# Neural-network predictions for possibly hypothetical materials

When Sr4Bi2O (space group #107) is calculated with ML-r²SCAN+rVV10, the electron effective mass me* along the c direction is 0.9 m_e. We ran ML-r2SCAN on Zr6Pd5In (space group Immm) and found that its transverse acoustic velocity is 1.8 km s⁻¹. When Mn2Al3Fe6Tc3W10 (space group P4/mmm) is calculated with ML-r2SCAN, the crystallographic density Dx is 13 g/cm³. When Ba4Ag3Zn (space group Pmm2) is calculated with ML-r2SCAN, the worst-axis resistivity scaling figure of merit ρ0 × λ is 40 ×10⁻¹⁶ Ω m².